Compound	Method	Remark	Electron barrier [eV]
a-Sn0.9Lu0.1O1.95/4H-SiC	ML-r²SCAN with hybrid band edges	a learned potential made the glass; this method failed a lab check	-1.85
a-Tb0.6Ga0.4O1.5/1L-MoS2	ML-r²SCAN with hybrid band edges	a learned potential made the glass; this method failed a lab check; 4f levels left out	2.51
a-Hf0.7Si0.3O1.3/GaN	ML-r²SCAN with hybrid band edges	a learned potential made the glass; this method failed a lab check	2.21
a-N0.7Hf0.3O1.65/Si	ML-r²SCAN with hybrid band edges, after melting in r²SCAN	this method failed a lab check	1.28
a-As0.8Ho0.2O1.67N0.42/GaN	ML-r²SCAN with hybrid band edges	a learned potential made the glass; this method failed a lab check; 4f levels left out	1.60
a-Ba0.9B0.1O1.05/GaN	ML-r²SCAN with hybrid band edges	a learned potential made the glass; this method failed a lab check	0.86
a-Ga0.6Nb0.4O1.9/SiGe3	ML-r²SCAN with hybrid band edges	a learned potential made the glass; this method failed a lab check	1.01
a-Si0.9Mg0.1O1.9/SiGe	ML-r²SCAN with hybrid band edges	a learned potential made the glass; this method failed a lab check	3.44
a-Ta0.9Hf0.1O2.45/Si	ML-r²SCAN with hybrid band edges	a learned potential made the glass; this method failed a lab check	0.67
a-Yb0.8Hf0.2O1.6/1L-WS2	ML-r²SCAN with hybrid band edges	a learned potential made the glass; this method failed a lab check	2.54
amorphous La0.9B0.1O1.5 on Si	ML-r²SCAN with hybrid band edges	a learned potential made the glass; this method failed a lab check	1.95
a-Al0.9Ca0.1O1.45/GaAs	ML-r²SCAN with hybrid band edges, after melting in r²SCAN	this method failed a lab check	2.22
a-Dy0.8Pr0.2O2.06N0.23/GaN	ML-r²SCAN with hybrid band edges	a learned potential made the glass; this method failed a lab check; 4f levels left out	1.46
a-Al0.8Si0.2O0.97N0.42/1L-WSe2	ML-r²SCAN with hybrid band edges	a learned potential made the glass; this method failed a lab check	1.27
a-BaO/Ge	ML-r²SCAN with hybrid band edges	a learned potential made the glass; this method failed a lab check	1.59
a-Mg0.7Si0.3O1.3/4H-SiC	ML-r²SCAN with hybrid band edges	a learned potential made the glass; this method failed a lab check	1.07
a-Tb0.9Sc0.1O1.5/4H-SiC	ML-r²SCAN with hybrid band edges	a learned potential made the glass; this method failed a lab check; 4f levels left out	-0.20
a-Y2O3/In2AsP	ML-r²SCAN with hybrid band edges	a learned potential made the glass; this method failed a lab check	2.64
amorphous Ti0.8Si0.2O1.2 on 4H-SiC	ML-r²SCAN with hybrid band edges	a learned potential made the glass; this method failed a lab check	-0.05
a-P2O5/AlGaAs2	ML-r²SCAN with hybrid band edges	a learned potential made the glass; this method failed a lab check	3.02
amorphous Al0.5B0.5O0.91N0.39 on GaN	ML-r²SCAN with hybrid band edges	a learned potential made the glass; this method failed a lab check	3.27
a-Al0.7La0.3O0.91N0.39/4H-SiC	ML-r²SCAN with hybrid band edges	a learned potential made the glass; this method failed a lab check	0.56
a-TaO2.14N0.24/Si	ML-r²SCAN with hybrid band edges	a learned potential made the glass; this method failed a lab check	0.48
a-Hf2Ta2O9/1L-WSe2	ML-r²SCAN with hybrid band edges	a learned potential made the glass; this method failed a lab check	0.77